Surrogate-model predictions

When an Al(111) coating on MoB2(10−14) is calculated with estimated r²SCAN+rVV10 (remark: this method has passed no lab check, and failed one on pairs that react), the interfacial work of separation is 2.7 J m-2. We ran estimated r²SCAN+rVV10 on a monoclinic NbSb2(20-1)/tetragonal CsN3(112) junction (remark: this method failed a lab check: work of separation) and found that its interfacial work of separation is 0.4 J m-2. When a Ca(001) coating on MoN-terminated MoN(11−20) is calculated with estimated r²SCAN+rVV10 (remark: this method has passed no lab check, and failed one on pairs that react), the interfacial work of separation is 2.1 J m-2. We ran estimated r²SCAN+rVV10 on Cmcm ZrTe5(010) on R-3m Pt2Te3(0001) and found that its interfacial work of separation is 0.3 J m-2. We ran estimated r²SCAN+rVV10 on a rhombohedral B6P(10-11)/cubic PbS(110) junction and found that its interfacial work of separation is 1.7 J m-2. When a tetragonal TaRu(101)/cubic PdSb2(100) junction is calculated with estimated r²SCAN+rVV10, the interfacial work of separation is 2.6 J m-2. When Fdd2 Sr3As4(010) on P63mc MgTe(10-10) is calculated with estimated r²SCAN+rVV10, the interfacial work of separation is 0.8 J m-2. We ran estimated r²SCAN+rVV10 on a tetragonal V3B2(110)/cubic CoSi(111) junction and found that its interfacial work of separation is 5 J m-2. When a cubic Co(111)/trigonal SrMg2Sb2(0001) junction is calculated with estimated r²SCAN+rVV10 (remark: this method failed a lab check: work of separation), the interfacial work of separation is 1.6 J m-2. We ran estimated r²SCAN+rVV10 on Pm-3m Fe4N(100) on R-3m KHoS2(10-11) (remark: this method failed a lab check: work of separation) and found that its interfacial work of separation is 1.4 J m-2. When a cubic ThSe(100)/cubic PbSe(110) junction is calculated with estimated r²SCAN+rVV10 (remark: this method failed a lab check: work of separation), the interfacial work of separation is 1 J m-2. We ran estimated r²SCAN+rVV10 on Ta(110) on NaF(001) (rock salt structure) (remark: this method failed a lab check: a work of adhesion's change between two substrates) and found that its interfacial work of separation is 0.5 J m-2.